- 1L-HfS₂/Sc (0001) interface: ML-r²SCAN+rVV10 with HSE06 band edges (remark: this method failed a lab check) n-SBH 0.3 eV
- monolayer α-In2Se3 (octahedral In down) on Ir(111): ML-r²SCAN+rVV10 with HSE06 band edges (remark: this method failed a lab check) n-SBH -0.3 eV
- 1L-BiOCl/TiN (100) interface: ML-r²SCAN+rVV10 with HSE06 band edges (remark: this method failed a lab check) n-SBH -0.6 eV
- monolayer SnSe2 on Ga(010): ML-r²SCAN+rVV10 with HSE06 band edges (remark: this method failed a lab check) n-SBH 0.4 eV